- trigonal Bi2Mg2Eu in P-3m1, No. 164, substitutional titanium impurity at the bismuth site: ML-HSE06 (remark: further charges may be stable) trap level E_t − E_v (+1/0) 0.04 eV
- orthorhombic CH10AlFN2O6As2 in Cmcm, No. 63, missing hydrogen atom: ML-r2SCAN+rVV10 with HSE06 band edges (remark: further charges may be stable) trap level E_t − E_v (+1/0) 1.37 eV
- monoclinic CsSbS2 in P21/c, No. 14, substitutional gallium impurity at the antimony site: ML-r2SCAN with HSE06 band edges (remark: further charges may be stable) trap level E_t − E_v (+1/0) 0.58 eV
- rhombohedral Ta3Al5La2Sr6O24 in R-3m, No. 166, missing lanthanum atom: ML-r2SCAN with HSE06 band edges (remark: further charges may be stable) trap level E_t − E_v (+1/0) 0.54 eV